# A fitted model's guesses for possibly hypothetical materials

Q: What does ML-r²SCAN give for H4 Pu2 Te1 (No. 166)?
A: The hole density-of-states effective mass is 9.5 m₀.

Task: estimate the ML-r²SCAN result for O7 S4 Te1 Y8 (No. 13).
Answer: hole density-of-states effective mass 1.96 m₀

Task: estimate the ML-r2SCAN+rVV10 result for B2 Ca1 F10 Sr1 (No. 9).
Answer: hole density-of-states effective mass 22.8 m₀

Task: estimate the ML-r2SCAN+rVV10 result for C6H15PO2 (No. 2).
Answer: hole density-of-states effective mass 11.0 m₀

Q: What does ML-r2SCAN+rVV10 give for CaAl2Cl8 (I41/acd)?
A: The hole density-of-states effective mass is 10.6 m₀.

Task: estimate the ML-r2SCAN+U result for ZnGa2O(VO4)2 (Pnma).
Answer: hole density-of-states effective mass 6.0 m₀

Task: estimate the ML-r2SCAN+rVV10 result for C8H12MnN8O4 (No. 14).
Answer: hole density-of-states effective mass 13.5 m₀

Task: estimate the ML-r2SCAN+U result for Ba1 In1 Ni1 O4 (No. 59).
Answer: hole density-of-states effective mass 2.50 m₀